WFe2 (P63/mmc) / ML-DFT-r2SCAN (remark: without LO-TO splitting) / maximum zone-center phonon frequency (no LO-TO splitting) 405 1/cm